# Predictions of a model fitted to DFT for real and hypothetical materials

Within ML-r2SCAN, Ti5Mn (Cmcm) is found to have an electronic DOS at the Fermi energy of 0.81 per eV per atom.
Within ML-r2SCAN, Cd<sub>2</sub>Rh (P2<sub>1</sub>/m) is found to have an electronic DOS at the Fermi energy of 0.323 per eV per atom.
FeTiW<sub>2</sub> (Fm-3m) was studied in ML-r2SCAN, where its electronic DOS at the Fermi energy equals 0.640 per eV per atom.
Within ML-r2SCAN, Sc3Ni2Pt (P-3m1) is found to have an electronic DOS at the Fermi energy of 0.631 per eV per atom.
Within ML-r2SCAN+rVV10, S<sub>8</sub>Sb<sub>3</sub>Ta (R-3m) is found to have an electronic DOS at the Fermi energy of 0.365 per eV per atom.
Within ML-r2SCAN, AgPd<sub>2</sub>Ta (P4/mmm) is found to have an electronic DOS at the Fermi energy of 0.563 per eV per atom.
Within ML-r2SCAN, ordered Ba<sub>0.625</sub>Sr<sub>0.125</sub>Ca<sub>0.25</sub> (Pmc2<sub>1</sub>) is found to have an electronic DOS at the Fermi energy of 0.85 per eV per atom.
Within ML-r2SCAN, AgBa<sub>4</sub>Ir (C2/c) is found to have an electronic DOS at the Fermi energy of 0.605 per eV per atom.